Estimates, from a fitted model

For each compound: ML-estimated bulk modulus [GPa]; ML-estimated thermal conductivity [W/(m K)]; ML-estimated formation energy [eV/atom]; ML-estimated atomic volume Ω [Å³]
Ba2Fe5P5 = 77 4.1 -0.8 17.8
Ni0.3Ru2Pt2.7 = 280 45 0.00 14.3
Yb0.5Nd0.5NO4 = 75 2.6 -1.8 12.5
Ni2.76Mn0.24Se2 = 101 10 -0.34 15.5
Al1.002Mn0.0002Fe0.0028HO2 = 151 11 -2.6 7.2
Nd3MnClO6 = 120 2.3 -3.2 14.6
HfAl0.3666Cd0.5734 (Fm-3m, No. 225) = 110 19 -0.26 20
YbSiCO5 = 99 3.6 -2.8 11.8
Zr3Mn2Pt6 = 189 10 -0.9 16.6
Pr4TeS6O26 = 53 1.5 -2.3 13.9
DyCu2Ga3 = 101 31 -0.46 16.4
K6TeCl4 = 17.3 1.4 -1.9 34
manganese fluorotitanate (Fm-3m, No. 225) = 54 2.7 -3.3 15.2
Tl0.3VAg0.7O3 (Pbcm, No. 57) = 59 1.0 -1.8 14.2
Ho0.2Dy0.8Al2 (Fd-3m) = 85 16 -0.53 20
CaMn2Co2 = 82 10 -0.06 16.1
Ca5Al6Pd6 = 80 34 -0.74 20
nickel(I) fluoride = 104 32 -1.4 10.9
CoFePF = 132 7.6 -1.2 11.7
Co3Cr8O8 = 148 3.8 -1.6 10.7
ScSiS3 = 39.2 4.4 -1.5 21
C2H6MnNO5P = 35.0 1.6 -1.2 9.2
Gd2As7Ir12 = 212 6.0 -0.47 16.0
SrNiS3 = 52 1.6 -1.1 19.9